Machine-learning estimates, not calculations

Compound; Symmetry; System; Theory; Result
2H-WSe₂; P6₃/mmc, #194; copper–nitrogen complex (CuW–NSe); ML-HSE06; association energy (positive = bound) for EF at the CBM -0.92 eV
monoclinic HfO₂; -; silicon–lithium complex (Si_{O}–Liᵢ); ML-HSE06; association energy (positive = bound) for neutral defects 2.75 eV
AlN; -; arsenic–nickel complex (As_{N}–Niᵢ); ML-HSE06; association energy (positive = bound) for As_{N} (q = 0) + Niᵢ (q = -1) ⇌ (As_{N}–Niᵢ) (q = -1) 0.6 eV
wurtzite BeO; P6₃mc, #186; sodium–vacancy complex (NaBe–VO); estimated HSE06; association energy (positive = bound) for Na_{Be} (q = -1) + V_{O} (q = -2) ⇌ (Na_{Be}–V_{O}) (q = -3) 0.47 eV
monoclinic HfZrO₄; Pc, #7; rhenium–titanium complex (ReZr–TiZr), ordered alloy; ML-predicted HSE06; association energy (positive = bound) for Re_{Zr} (q = +3) + Ti_{Zr} (q = +1) ⇌ (Re_{Zr}–Ti_{Zr}) (q = +4) -0.16 eV
4H-SiC; -; chlorine–palladium complex (ClC–PdC); ML-estimated HSE06; association energy (positive = bound) for EF at midgap 1.31 eV
C-type Y₂O₃; -; sodium–nickel complex (Na_{Y}–Niᵢ); estimated HSE06; association energy (positive = bound) for EF at the CBM 0.06 eV
diamond-cubic Ge; Fd-3m; In on Ge's site next to interstitial Cl; ML-estimated HSE06; association energy (positive = bound) for In_{Ge} (q = -1) + Clᵢ (q = +1) ⇌ (In_{Ge}–Clᵢ) (q = 0) 0.59 eV
α-quartz SiO2; P3221; I on O's site next to a vacancy of O; ML-estimated HSE06; association energy (positive = bound) for neutral defects 1.31 eV
monoclinic InGaZnO₄; P2/m, #10; manganese–indium complex (Mn_{Zn}–Inᵢ), ordered alloy; ML-estimated HSE06; association energy (positive = bound) for Mn_{Zn} (q = 0) + Inᵢ (q = +2) ⇌ (Mn_{Zn}–Inᵢ) (q = +2) 0.94 eV
GaAs; -; gallium–fluorine complex (Ga_{As}–Fᵢ); ML-predicted HSE06; association energy (positive = bound) for Ga_{As} (q = -2) + Fᵢ (q = -1) ⇌ (Ga_{As}–Fᵢ) (q = -3) -0.44 eV
GaN; -; carbon–nitrogen complex (C_{N}–Nᵢ); ML-predicted HSE06; association energy (positive = bound) for C_{N} (q = +1) + Nᵢ (q = +2) ⇌ (C_{N}–Nᵢ) (q = +3) 3.26 eV